Estimates, from a fitted model

# ML-estimated E_g [electron volts]; ML-estimated highest phonon frequency ω_max [cm⁻¹]; ML-estimated Debye characteristic temperature [kelvins]; ML-estimated enthalpy of formation [eV/atom]; ML-estimated thermal conductivity κ [W/mK]
Al0.2In0.8Sb, 0.55 307 220 -0.18 4.87
Te0.9Se0.1I4, 1.27 196 100 -0.08 0.459
Mn0.04TePb0.96, 0.35 37.8 170 -0.36 1.82
Ba2ZnO2I2, 4.30 517 170 -2.3 1.18
RbSnPSe, 1.61 386 180 -0.64 1.16
KF0.04Br0.96, 7.24 133 170 -2.1 2.70
Ba1.01AgSb0.9N0.1, 0.66 207 210 -0.76 1.64
Rb3ZrTi7Ga3Se22, 0.91 353 190 -1.2 0.65
Sn0.02B1.98O3, 4.51 1532 640 -2.6 9.1
BaZnSnSe4, 2.28 267 190 -1.1 0.85
Cs2AgBi(FBr2)2, 2.46 290 150 -1.6 0.331
GaP0.09Sb0.91 (space group F-43m, cubic), 0.74 312 280 -0.23 10.1
Mg0.5Mn0.5SiN2, 3.76 958 760 -1.2 12.0
Cd3Bi4Se9, 0.63 174 180 -0.42 0.75
K1.84Cs0.16Gd2Sb2Se9, 1.36 250 170 -1.1 0.73
Na2ScO3, 4.85 593 560 -2.6 5.6
Ba3Lu0.4Sc0.6RhO6, 2.39 615 350 -2.8 1.30
Hf2As0.03AgP2.97O12, 5.68 1249 420 -2.8 2.55
Zn0.6Ni0.4Se, 1.10 254 230 -0.61 2.43
Sc1.92Lu0.08Si2O7, 6.44 1113 690 -3.5 7.9
Rb3Bi2B3Te9, 1.04 695 120 -0.35 0.62
Sm2GaO4F (space group P21/c, monoclinic), 5.11 740 400 -3.4 2.83
Tl0.75K0.25Br, 3.13 97.4 110 -1.1 0.431
Dy(InSe2)3, 1.08 220 200 -1.0 0.70
Ba0.4O6Sr1.6TaTm, 4.64 834 420 -3.5 2.06
AuNb2Hf0.8Zr0.2Se10, 0.85 315 190 -0.76 0.97
Cs0.4Na0.6AsSe2, 1.85 282 160 -0.63 0.68
Mg0.95Ho2Mn0.05Se4, 2.47 247 220 -1.9 2.32
RuNSe0.04S0.96, 1.17 749 550 -0.23 21.0
Rb2Gd4Ag4S9, 2.25 293 230 -1.5 0.82
EuAl2As2, 0.76 391 300 -0.9 6.0
Sc(AgTe)3, 0.45 210 160 -0.56 0.430